Estimated by a model fitted to DFT

Formula  Functional  Remark  Work of separation W_sep [J/m²]
Mo₂N (001) [I4₁/amd] grown on Yb (100) [Fm-3m]  ML-r2SCAN+rVV10  -  2.13
Sr (10-11) [P6₃/mmc] grown on Hf₅Al₃N (10-10) [P6₃/mcm]  ML-r2SCAN+rVV10  -  1.68
ThRh₃ (110) [Pm-3m] grown on SrHfO₃ (001) [Pnma]  ML-r2SCAN+rVV10  this method failed a lab check: work of separation  2.29
Mo₂N (001) [I4₁/amd] grown on MgSb₂O₆ (100) [P4₂/mnm]  ML-r2SCAN+rVV10  this method failed a lab check: work of separation  2.67
ZrSi₂ (010) [Cmcm] grown on Zr₃Si (100) [P4₂/n]  ML-r2SCAN+rVV10  -  3.52
W (110) [Im-3m] grown on Mo₃B₂ (110) [P4/mbm]  ML-r2SCAN+rVV10  -  6.82
Fd-3m ZnAl2O4(111) on Fm-3m Rb2Se(111)  ML-r2SCAN+rVV10  -  1.78
NiAl (111) [Pm-3m] grown on Au (111) [Fm-3m]  ML-r2SCAN+rVV10  -  2.93
PdF₄ (100) [Fdd2] grown on GeO₂ (100) [P4₂/mnm]  ML-r2SCAN+rVV10  -  0.45
P63/mmc Pt2Si3(10-10) on R-3m NaErS2(10-14)  ML-r2SCAN+rVV10  this method failed a lab check: work of separation  0.94
TiC (100) [Fm-3m] grown on LaCu₂ (10-11) [P6/mmm]  ML-r2SCAN+rVV10  -  2.18
Cu (111) [Fm-3m] grown on LaMg (100) [Pm-3m]  ML-r2SCAN+rVV10  -  2.46